Surrogate-model predictions

formula; space group; system; theory; remark; result
θ-Al2O3; C2/m; Ag on Al's site next to interstitial N; ML-HSE06; shallow levels aren't counted; (-/2-) defect level above the top of the valence band 3.71 eV
monoclinic HfO2; P2_1/c; vacancy–N complex (V_O–N_O); surrogate HSE06; shallow levels aren't counted; (-/2-) defect level above the top of the valence band 5.57 eV
3C-CSi; -; V_C-mediated Sr_C diffusion, charge state +2; surrogate r2SCAN; -; migration barrier 4.95 eV